Neural-network predictions for possibly hypothetical materials

Q: What does ML-DFT (r2SCAN) give for CaHf2VAs3O12 (P1)?
A: The maximum effective transverse piezoelectric coefficient e_31,f is 1.2 C m⁻².

Q: What does ML-DFT (r2SCAN) give for HfSiTe (P4/ncc)?
A: The Poisson's coefficient ν is 0.18.

Q: What does ML-DFT (r2SCAN) give for Cu3AgSbPd2 (Cmce)?
A: The ε″ (interband, 5 eV) is 6.1.

Q: What does ML-r2SCAN shifted to the HSE06 gap give for LiCuGdO3 (Cmcm)?
A: The optical birefringence (λ → ∞) is 0.3.

Q: What does ML-DFT (r2SCAN) give for Cs6Sr9Sn6Sb2Se23 (P1)?
A: The vibrational Helmholtz energy A_vib at 100 K is 10 meV atom⁻¹.

Q: What does ML-r2SCAN+rVV10 give for Pu2Hg2S3 (R-3m)?
A: The stiffness matrix element C12 is 31 GPa.

Task: estimate the ML-DFT (r2SCAN) result for Sr6Mg3In2Ga (P4/mmm).
Answer: highest plasma frequency ω_p in any direction 4.0 eV

Task: estimate the ML-DFT (r2SCAN) result for rubidium orthophosphate (Pnma).
Answer: band gap pressure coefficient 132 meV/GPa

Q: What does ML-r2SCAN shifted to the HSE06 gap give for V2SiO4 (Pnma)?
A: The energy at which direct absorption first reaches 1 per micrometre is 3.7 eV.

Task: estimate the ML-DFT (r2SCAN) result for Be12Si (Im-3).
Answer: universal anisotropy index A^U 0.14

Task: estimate the ML-DFT (r2SCAN) result for Sr2W2N5 (P4/mmm).
Answer: stiffness matrix element C66 152 GPa

Q: What does ML-r2SCAN with HSE06 band edges give for magnesium at the dysprosium position in Li3DySb2 (P-3m1) (remark: further charges may be stable; 4f levels left out)?
A: The (0/−) thermodynamic transition level below the conduction band edge is 0.1 eV.

Q: What does ML-r2SCAN+rVV10 give for C6H8F5NSe (P2_1)?
A: The mean acoustic wave velocity is 1.9 km s⁻¹.

Task: estimate the ML-r2SCAN+rVV10 result for LaCa2GaN (P4/mmm).
Answer: 633 nm reflectance 33 %

Q: What does ML-DFT (r2SCAN) give for SrSiAg3Au2 (R32)?
A: The stiffness matrix element C44 is 22 GPa.

Q: What does ML-DFT (r2SCAN) give for Hf3MnN (Cmcm)?
A: The stiffness matrix element C13 is 78 GPa.

Task: estimate the ML-DFT (r2SCAN) result for HfMnFeP2 (I-4m2).
Answer: highest plasma frequency ω_p in any direction 4.5 eV

Q: What does ML-DFT (r2SCAN) give for dieuropium trioxide (Pccn)?
A: The T_D is 357 K.

Q: What does ML-DFT (r2SCAN) give for potassium lithium sulphate (P2_1/c)?
A: The estimated a_V (lowest direct gap) is -4.9 eV.

Q: What does ML-DFT (r2SCAN) give for Ti8Cu3Ag9Te18 (I-4)?
A: The maximum local magnetic moment is 1.0 Bohr magnetons.

Task: estimate the ML-r2SCAN+rVV10 result for FrLaS2 (R-3m).
Answer: conduction-band effective mass along c 0.6 m0

Q: What does ML-DFT (r2SCAN) give for SnHg (Pm-3m)?
A: The wavelength of the dip in reflectivity is 601 nm.

Q: What does ML-DFT (r2SCAN) give for NbCo2Ta6Si2 (Immm)?
A: The maximum local magnetic moment is 0.8 Bohr magnetons.

Task: estimate the ML-DFT (r2SCAN) result for TiRuTe (F-43m).
Answer: maximum energy harvesting figure of merit 13.8 GPa

Task: estimate the ML-r2SCAN+rVV10 result for I4/mmm Y2BiO2(103) on P-3m1 Ni2In3(01-11).
Answer: contact potential difference V_CPD -0.5 eV

Q: What does ML-DFT (r2SCAN) give for ordered Ca0.75Sr0.25Mg2 (R3m)?
A: The speed of longitudinal sound waves is 5.5 km s⁻¹.

Q: What does ML-DFT (r2SCAN) give for KNi(CO3)F (P-6c2)?
A: The vibrational Helmholtz energy A_vib at 298 K is 52 meV atom⁻¹.

Q: What does ML-DFT (r2SCAN) give for Ca2PaIn20Ni5 (P4/m)?
A: The product of resistivity and electron mean free path along the most favourable axis is 20 ×10⁻¹⁶ Ω m².

Q: What does ML-r2SCAN+rVV10 with HSE06 band edges give for a vacant hydrogen site in La(HSO3)(SO3) (Cc) (at the defect's most favorable μ limit) (remark: further charges may be stable)?
A: The formation energy at the VBM for charge state +1 is 0.4 eV.

Task: estimate the ML-DFT (r2SCAN) result for Mg16SbS15 (Fmm2).
Answer: vibrational Helmholtz energy A_vib at 298 K 4 meV atom⁻¹

Q: What does ML-DFT (r2SCAN) give for Co3NiRh4 (Pmmm)?
A: The ε″ (interband, 2 eV) is 29.

Q: What does ML-DFT (r2SCAN) give for Ti3NiRhIrGa3 (P-6)?
A: The ε″ (interband, 1 eV) is 35.